Estimates, from a fitted model

For each compound: ML-estimated energy gap [electron volts]; ML-estimated bulk modulus [GPa]; ML-estimated Debye characteristic temperature [kelvin]
H2Zr0.06Ti5.94O13 = 3.3 140 562
Ga1 La3 S7 Si1 = 2.8 61 294
Rb1 Se4 Sm1 Sn1 = 1.9 22 161
Sr2Si0.6Ru0.4O4 = 1.7 110 418
Ag3 Er2 Na1 Te5 = 1.2 42 173
VBi1.92Sb0.08PBr14 = 2.0 12 114
Ga0.8Sc0.2N = 3.6 180 584
BiFe0.72Ni0.28O3 = 2.2 100 308
Ba1 Rh2 S4 = 1.1 77 268
Al7 Pr3 S9 Se6 = 2.7 50 282
CuBiS0.51Se0.49O = 0.9 90 262
Br4 Hg3 I2 S4 Se2 = 2.2 16 123
Ag1 S4 Sc1 Si1 = 2.5 58 296
Ba2NdNb0.25Ta0.75O6 = 4.1 140 360
Ge(Y3O5)4 (space group I23) = 5.8 150 505
Fe1 Mn1 O3 = 1.5 180 532
Mn4 Nd2 O11 = 1.5 150 483
K2Sb3AgSe6 = 1.4 23 161
Ge3 K2 Te8 Zn1 = 1.1 17 147
GaSe0.3Te0.7 = 1.6 35 191
Al0.7In0.3As = 2.0 71 329
I3 P1 Sr3 = 2.7 26 186
K2Cd0.09Zn2.91Se4 = 2.9 30 215
ordered Si0.5Sn0.5HgP2 = 1.2 80 280
Cr1 Se3 Si1 = 1.1 42 262
Na1 Nb3 O12 S2 = 3.4 53 377
Ge0.94Mo0.06O2 = 4.0 90 481
ZnC6O6N2H2 = 3.6 24 332
Bi2.88CsSe5Yb0.12 = 0.50 28 142
SmNb0.97Sb0.03O4 (space group C2/c) = 4.8 160 417
Sb1 Sc1 Se4 = 1.0 36 201
TiGa3.84Fe0.16O8 = 3.3 170 566